Estimates, from a fitted model

Columns: ML-estimated atomic volume [Å³]; ML-estimated shear modulus [GPa]
Br2 Sc1 is 27 12.6
Cu1 Pr1 Tl1 is 23 28.6
Ba6 Bi2 O12 S1 is 19.0 25.4
Al2 Ba2 O9 Sn2 is 14.5 52
InH2C6S4Br4N2 is 20 5.7
Li2CoGeSe4 is 23 15.9
H4 Mg1 N6 O2 is 10.2 12.0
C2 Hg1 I1 Li2 N3 S1 is 19.2 8.9
Br5 F1 O5 Pt3 is 19.5 17.2
F1 Pd1 (space group #123) is 13.5 25.7
Cs2Pt(ICl2)2 is 33 7.0
O10 Se2 W1 Y2 is 13.0 39.6
Na3Sr3InP4 (space group P63mc) is 26 24.6
Ag1 F5 O6 is 13.3 6.9
Ba1 F3 Ga1 H2 O2 is 11.7 28.1
Cl1 Ga1 H5 N1 O1 Ti5 (space group #2) is 10.5 56
Ba2 Co3 Ge4 is 21 33.4
HgF2N4H8Cl2 (space group C2/c) is 11.4 7.0
Ba5 Cl6 Ge1 O4 is 25 18.6
B2 Cl1 Gd1 O4 is 12.9 42.2
F4 H5 O6 P2 Rb1 is 12.3 10.4
N9 O9 Os3 Se2 is 15.5 15.3
Re2H6C2O13 is 11.6 10.7
Au10 Ge3 Ho4 is 19.1 30.3
As2 Cu4 Nd1 is 16.1 39.3
Cu1 Ga1 Ge2 O8 is 13.5 31.3
BaNaPrGe3O9 is 14.9 37.2
Dy2 Hg1 S4 is 25 24.0
LaBeSnCl is 24 26.5
Cu11 P8 Yb5 is 15.2 48.1
Ca2 Nb1 O6 Sm1 is 13.4 73
SrGeTe4Cu2 is 28 17.6